Approximate values: calculated results with some random noise added.

Evaluating the segregation energy per defect for a Σ9(221) boundary in iridium with its spacious atomic site left vacant with approximate r2SCAN gives about -1.4 eV.
Turning to the Ru (101̄1) grain boundary with substitutional O at the tight site, the approximate HSE06 (VASP, on a learned potential's structure, coarse mesh) segregation energy per defect amounts to about -1.4 eV.
Within the approximate LDA (VASP, on a learned potential's structure, mesh ang: 32) approximation, the segregation energy per defect for the Ru (202̄1) grain boundary with substitutional S at the tight site takes the value about -1.26 eV.
Approximate r2SCAN predicts the segregation energy per defect for a Σ5(210) grain boundary in Cu, second form, with C in hole 1, in a 2-fold cell to be about -0.95 eV.
Next is the Co Σ11(113) grain boundary with O at interstitial site 1, where approximate r2SCAN (VASP, cutoff ev: 450, mesh ang: 32) puts the segregation energy per defect at about -0.6 eV.
For a system consisting of Cu Σ11(113) GB + C_i (site 2) + S_Cu (loose site) in a ×4 cell, the approximate r2SCAN segregation energy per defect is -0.50 eV.
Entry for the Ru (101̄3) grain boundary (structure 2) with C at interstitial site 1: approximate r2SCAN segregation energy per defect = -1.21 eV.
For the Rh Σ11(113) grain boundary with P at interstitial site 1, approximate r2SCAN (Ansatz, on a learned potential's structure, grain ang: 18, mesh ang: 48, relaxed ang: 10) gives the segregation energy per defect as -0.7 eV.
Evaluating the segregation energy per defect for Rh Σ7(123) GB + H_i (site 1) + S_i (site 3) + H_Rh (loose site) + P_Rh (tight site) with approximate r2SCAN (VASP, on a learned potential's structure, coarse mesh) gives about -0.81 eV.
Within the approximate LDA (Quantum ESPRESSO, on a learned potential's structure) approximation, the segregation energy per defect for a (10-15) grain boundary in Ru with S in hole 1 takes the value about -1.9 eV.
Based on approximate r2SCAN (Ansatz, relaxing), the segregation energy per defect for a (11-21) grain boundary in Ru with O in hole 1 and C in hole 3 is estimated at about -0.40 eV.
The predicted segregation energy per defect for the W Σ3(111) GB with S substituting for W at the tight site in a 2× supercell, using approximate r2SCAN (VASP, on a learned potential's structure, cutoff ev: 450, mesh ang: 32, semicore: True), is about -2.42 eV.
The entry for the Σ = 11 (113) boundary in rhodium with sulfur segregated to the large-volume substitutional site records the approximate r2SCAN segregation energy per defect as about -1.21 eV.
